However they are worded, all statements below give machine-learned estimates of the named method's results, not calculations or measurements. Some random noise has been added.

The estimated HSE06 hybrid DFT result for the total complex binding energy (summed formation energies of the neutral constituents minus that of the neutral cluster) of the dopant-decorated vacancy Te3SeV in diamond cubic Si (Fd-3m) is 10.7 eV.
The estimated HSE06 hybrid DFT number for the binding energy (positive if they attract) (between neutral defects) of As on Ge's site next to interstitial vanadium in zinc-blende SiGe (F-43m, an ordered alloy) is 0.51 eV.
The table lists the estimated HSE06 hybrid DFT interstitial trapping energy for interstitial chromium held at a vacancy decorated with one Al on adjacent substitutional sites in Si-I (remark: all defects neutral) as 2.44 eV.
Estimated binding energy (positive if they attract) (between neutral defects) for a nearest-neighbor Pt_{Ge}–Co_{i} pair in zinc-blende SiGe (ordered arrangement of the alloy atoms) (estimated HSE06 hybrid DFT): 1.66 eV.
For reference, the estimated HSE06 hybrid DFT pairing energy (neutral pair from neutral constituents, energy cost of separating the pair) for a substitutional S impurity paired with a substitutional Sc impurity in diamond cubic silicon is 2.5 eV.
Checked the estimated HSE06 hybrid DFT E_bind (neutral defects, > 0 is attractive) for the tantalum–cobalt complex (Ta_{i}–Co_{Ge}) in Ge and got 2.0 eV.
If you need the interstitial-to-cluster binding energy for a complex of one vacancy and two Sb on adjoining lattice sites in diamond cubic elemental silicon (Fd-3m) after capturing interstitial niobium (remark: all defects neutral), estimated HSE06 hybrid DFT gives 2.4 eV.
For a system consisting of interstitial palladium bound to the dopant-decorated vacancy SeV in diamond cubic Si (Fd-3m) (remark: all defects neutral), the estimated HSE06 hybrid DFT incremental interstitial binding energy is 3.5 eV.
For a system consisting of an interstitial boron atom bound to a dopant-vacancy complex of composition C3V in diamond-cubic Ge, the estimated HSE06 hybrid DFT incremental binding energy (separate cluster and interstitial minus the combined complex, all neutral) is 4.0 eV.
Within estimated HSE06 hybrid DFT, the E_bind for neutral pair from neutral constituents (positive means attraction) for Cu on Si's site next to N on Si's site in diamond cubic Si (Fd-3m) comes to 2.16 eV.
In this work, the binding energy (positive if they attract) (between neutral defects) for the Sn_Si–C_i center in zinc blende SiGe (ordered alloy) at the estimated HSE06 hybrid DFT level is 0.3 eV.
